Estimated by a model fitted to DFT

monoclinic hafnium oxide (space group P2₁/c, No. 14), substitutional Sc on the Hf site adjacent to substitutional Ag on the Hf site by ML-HSE06 hybrid DFT → binding energy (positive if they attract) (Ag_Hf(-2) + Sc_Hf(-1) → Ag_Hf–Sc_Hf(-3)) -0.17 eV
α-Al2O3 (space group R-3c), Fe on Al's site next to Mg on Al's site by ML-estimated HSE06 hybrid DFT (remark: shallow levels aren't counted) → transition level above valence band (+1/0) 0.85 eV